Task: estimate the ML-DFT (r2SCAN) result for the NbSc₂Te₃(011) surface (space group Immm).
Answer: work function 3.76 eV

Q: What does ML-r²SCAN+rVV10 give for the Y₄SbS₃(100) surface (space group I4/mmm)?
A: The surface energy is 0.72 J/m2.

Task: estimate the ML-HSE06 + SOC result for In0.625Ga0.375As/In0.5Al0.5As0.6875Sb0.3125 on InP(001) (remark: this method failed a lab check).
Answer: hole barrier from the first layer into the second -0.16 eV

Task: estimate the ML-DD-RSH-CAM result for a fluorine-on-oxygen substitution (FO) in MgMoO₄·H₂O (space group P-1) (remark: further charges may be stable).
Answer: transition level above valence band (+1/0) 5.32 eV

Task: estimate the ML-DFT (r2SCAN) result for Ni₄RhNa₂Si₂ (space group Pm).
Answer: shear modulus 40.9 GPa

Q: What does ML-r²SCAN with HSE06 band edges give for interstitial Ca in CaB2Se4 (space group Pbcn) (in the growth that favours it most) (remark: further charges may be stable)?
A: The formation energy with Fermi level in mid gap is 3.48 eV.

Q: What does ML-r²SCAN+rVV10 give for SnZnCs₂ (space group I4₁/amd)?
A: The formation energy is -0.21 eV/atom.

Task: estimate the ML-DFT (r2SCAN) result for YCoGe (space group Pnma).
Answer: shear modulus 63 GPa

Task: estimate the ML-hybrid DFT (HSE06) result for the Ti₃Ca₄O₁₀(010) surface (space group Fmm2) (from the bulk band edges).
Answer: ionization potential 7.00 eV

Q: What does ML-r²SCAN+U give for a neutral Cd vacancy in CdF2 (space group P42/mnm) (Cd-rich)?
A: The formation energy is 9.53 eV.

Task: estimate the ML-r²SCAN and r²SCAN+rVV10 result for ZnSr₂PAs (space group P2₁/m).
Answer: static dielectric constant 16.5

Task: estimate the ML-DFT (r2SCAN) result for CdCuBa₂ (space group P6₃/mmc).
Answer: plasma frequency 2.96 eV

Task: estimate the ML-HSE06 with spin-orbit coupling where it matters, averaged at 300 K, over all directions result for TiSn2N4 (space group Pnma) (carriers: holes).
Answer: mean hole mass in HSE06 1.27 mₑ

Task: estimate the ML-DFT (r2SCAN) result for a neutral chromium vacancy (VCr) in Al₃FeMnCrSi₃ (space group C2/m) (Cr-rich regime).
Answer: formation energy 1.76 eV

Task: estimate the ML-DFT (r2SCAN) result for the BiRhCo(310) surface (space group F-43m).
Answer: surface energy 0.80 J/m2

Task: estimate the ML-r²SCAN with HSE06 band edges result for a fluorine-on-oxygen substitution (FO) in BaGe₂O₅ (space group Cmce) (remark: further charges may be stable).
Answer: transition level above valence band (+1/0) 3.89 eV

Q: What does ML-RPBE give for the Fe₄Ti₃HfSb₄(110) surface (space group I-42m)?
A: The adsorption energy of N by RPBE is -1.64 eV.

Task: estimate the ML-DFT (r2SCAN) result for the WBi₂O₆(100) surface (space group Aea2).
Answer: ionization potential 7.08 eV

Q: What does ML-DFT (r2SCAN) give for HfIr3 on AlP(110)?
A: The interface energy is 0.66 J/m².

Task: estimate the ML-r²SCAN+U result for a neutral tantalum vacancy (VTa) in BaNi₂Ta₂O₈ (space group R-3) (Ta-rich regime).
Answer: formation energy 14.31 eV

Task: estimate the ML-DFT (PBEsol) result for Ag₁₉Sc₃Y₆Sr₄ (space group C2/m).
Answer: shear modulus 22.0 GPa

Task: estimate the ML-DFT (r2SCAN) result for the interface between rhodium dioxide and In₂AsP(110).
Answer: interface energy -3.15 J/m²

Task: estimate the ML-DFT (r2SCAN) result for In₅Ru₈Hf₅ (space group I4/m).
Answer: formation energy -0.50 eV/atom

Q: What does ML-r²SCAN+rVV10 give for glassy Ga₀.₅₂Si₀.₃₉Zr₀.₀₉O₁.₇₄ (remark: a learned potential made the glass)?
A: The density is 3.82 g/cm³.